Values estimated by a neural network for possibly hypothetical materials (not calculations).

ML-r2SCAN+rVV10 run on trigonal Sn3Te2S in P-3m1 finished: optical reflectivity R at 550 nm = 69.3 %
ML-r2SCAN run on orthorhombic ordered TiGe0.5Si1.5 in C2221 finished: optical reflectivity R at 550 nm = 49.8 %
ML-r2SCAN run on monoclinic Ba4Ca5Al6Ni4Sb2Pt8 in Pm finished: optical reflectivity R at 550 nm = 50.4 %
ML-r2SCAN run on orthorhombic LaZnHg in Immm finished: optical reflectivity R at 550 nm = 59.3 %